Values estimated by a neural network for known or invented materials

We ran ML-r²SCAN+rVV10 with HSE06 band edges on 1L GeS contacted by Rh(111) (remark: this method failed a lab check) and found that its n-SBH is 0.9 eV.
When O3RaTi in P6_3/mmc, no. 194 is calculated with ML-DFT-HSE06 (remark: without LO-TO splitting), the maximum zone-center phonon frequency (no LO-TO splitting) is 737 cm-1.